Estimated by a model fitted to DFT

At the surrogate HSE06 level, a pair made of C incorporated on the N sublattice and Lu incorporated on the Ga sublattice in wurtzite gallium(III) nitride (P63mc) shows a pair binding energy for neutral pair from neutral constituents (energy released on pairing) of 0.16 eV.
At the estimated r2SCAN level, vacancy-mediated As diffusion on the N sublattice in wurtzite aluminum nitride (P63mc) (q = +3) shows a migration barrier of 3.29 eV.
According to ML-HSE06, a pair made of Zn incorporated on the Sn sublattice and the vanadium interstitial in cassiterite (stannic oxide) has a pair binding energy for neutral pair from neutral constituents (energy released on pairing) of 5.89 eV.
At the ML-predicted HSE06 level, a pair made of In incorporated on the Hf sublattice and the F interstitial in monoclinic HZO (HfZrO4) (Pc) (ordered alloy phase) shows a pair binding energy for In_Hf[−1] + F_i[−1] + 2 e⁻ → (In_Hf-F_i)[−4] (energy released on pairing) of 0.1 eV.
At the surrogate HSE06 level, a pair made of the F interstitial and the Na interstitial in m-zirconium dioxide shows a pair binding energy for E_F at midgap (energy released on pairing) of 0.64 eV.
At the surrogate HSE06 level, a pair made of C incorporated on the In sublattice and S incorporated on the P sublattice in zincblende indium(III) phosphide (F-43m) shows a pair binding energy for neutral pair from neutral constituents (energy released on pairing) of 1.22 eV.
At the ML-predicted HSE06 level, a pair made of F incorporated on the O sublattice and the Cu interstitial in m-hafnia shows a pair binding energy for F_O[−1] + Cu_i[−1] → (F_O-Cu_i)[−2] (energy released on pairing) of 1.06 eV.
At the ML-predicted HSE06 level, a pair made of In incorporated on the Ge sublattice and an O vacancy in tetragonal germania (remark: shallow levels aren't counted) shows a (+1/−1) CTL above the VBM of 2.82 eV.
At the ML-estimated HSE06 level, a pair made of Se incorporated on the As sublattice and the Li interstitial in B3 aluminum arsenide shows a pair binding energy for Se_As[+1] + Li_i[+1] + 2 e⁻ → (Se_As-Li_i)[0] (energy released on pairing) of 0.02 eV.
According to ML-estimated HSE06, K on Si's site next to N on C's site in 3C-SiC (F-43m) (remark: shallow levels aren't counted) has a (−1/−2) CTL above the VBM of 1.35 eV.
At the ML-estimated HSE06 level, a pair made of La at a substitutional site and Sb at a substitutional site in silicon-I shows a pair binding energy for E_F at the CBM (energy released on pairing) of 0.54 eV.
At the ML-r2SCAN level, S_i diffusion in zircon-type hafnium orthosilicate (I41/amd) (q = 0) shows a migration barrier of 0.49 eV.
According to ML-predicted r2SCAN, vacancy-mediated Cu diffusion on the Al sublattice in θ-aluminum oxide (C2/m) (q = -4) has a migration barrier of 2.37 eV.
According to surrogate HSE06, interstitial Be next to interstitial Mn in diamond-cubic Ge (Fd-3m) has a pair binding energy for neutral pair from neutral constituents (energy released on pairing) of 1 eV.
At the ML-r2SCAN level, In_i diffusion in wurtzite zinc(II) oxide (P63mc) (q = +3) shows a migration barrier of 1.07 eV.
At the ML-estimated r2SCAN level, vacancy-mediated Li diffusion on the Ru sublattice in hcp ruthenium metal (P63/mmc) shows a migration barrier of 1.91 eV.
According to estimated HSE06, a pair made of F incorporated on the O sublattice and the vanadium interstitial in hexagonal lanthana (P-3m1) (remark: shallow levels aren't counted) has a (−2/−3) CTL above the VBM of 5.3 eV.
According to ML-estimated HSE06, Si on O's site next to Sn on Ga's site in beta-Ga2O3 (C2/m) has a pair binding energy for Si_O[−1] + Sn_Ga[+1] → (Si_O-Sn_Ga)[0] (energy released on pairing) of 0.7 eV.
According to surrogate HSE06, a pair made of Y incorporated on the Si sublattice and the H interstitial in zircon (ZrSiO4) (remark: shallow levels aren't counted) has a (+2/+1) CTL above the VBM of 0.4 eV.
According to ML-predicted HSE06, Zr on Y's site next to interstitial Cu in cubic Y2O3 (Ia-3) (remark: shallow levels aren't counted) has a (0/−1) CTL above the VBM of 5.34 eV.
At the ML-predicted HSE06 level, a pair made of As incorporated on the O sublattice and the H interstitial in wurtzite beryllia (P63mc) shows a pair binding energy for neutral pair from neutral constituents (energy released on pairing) of 5.17 eV.
According to estimated HSE06, a pair made of Be incorporated on the Mo sublattice and Nb incorporated on the Mo sublattice in 2H-molybdenum disulphide has a pair binding energy for Be_Mo[−1] + Nb_Mo[−1] → (Be_Mo-Nb_Mo)[−2] (energy released on pairing) of -0.27 eV.
According to surrogate HSE06, a pair made of Hf incorporated on the Si sublattice and La incorporated on the Si sublattice in beta-silicon nitride (P63/m) has a pair binding energy for E_F at the CBM (energy released on pairing) of -0.81 eV.
According to ML-predicted HSE06, a pair made of As incorporated on the Sc sublattice and Y incorporated on the Sc sublattice in cubic scandia (Ia-3) has a pair binding energy for neutral pair from neutral constituents (energy released on pairing) of 0.25 eV.